Machine-learning estimates, not calculations

compound  theory  remark  work of separation [J m⁻²]
B2 HoHg(110) on a cubic ZnTe(110) substrate  ML-r²SCAN+rVV10  this method failed a lab check: work of separation  1.33